Approximate values from a learned model for real and hypothetical materials

[ML-r2SCAN+rVV10] Ag3Cd (I4/mmm): formation energy = -0.05 eV/atom
[ML-HSE06 with spin-orbit coupling where it matters, averaged at 300 K, over all directions] BiSbS3 (P21/m), carriers: holes: mean hole mass in HSE06 = 0.72 mₑ
[ML-r2SCAN+rVV10] Hf3Mg6MoN10 (Imm2), temperature: 300: mean lattice thermal conductivity with one isotope of each element at 300 K by the Boltzmann equation in r2SCAN = 14.5 W/(m K)
[ML-r2SCAN+rVV10] strontium selenide (Imm2): formation energy = -2.25 eV/atom
[ML-r²SCAN] Li2TeF6 (P-31m): formation energy = -2.60 eV/atom
[ML-r²SCAN] C49 zirconium disilicide, (131) face: work function = 4.25 eV
[ML-r²SCAN] Th2CdAs2O2 (P-4m2), temperature: 300: mean lattice thermal conductivity with one isotope of each element at 300 K by the Boltzmann equation in r2SCAN = 5.4 W/(m K)
[ML-r²SCAN] InSi3 on amorphous Al2O3 with 2 O/nm² between them (remark: a learned potential made the glass): unrelaxed work of separation = 1.88 J/m²
[ML-r2SCAN+rVV10] amorphous 61ZnO·39SiO2 (remark: a learned potential made the glass): density = 4.02 g/cm³
[ML-HSE06] PbMgIn4Al4F30 (P-1), (100) surface, from the bulk band edges: ionization potential = 11.82 eV
[ML-r²SCAN] HfSiC (I4/mcm): resistivity at 300 K = 16.7 μΩ cm
[ML-r2SCAN and r2SCAN+rVV10] Ag2CaSiSe4 (I-42m): static dielectric constant = 10.5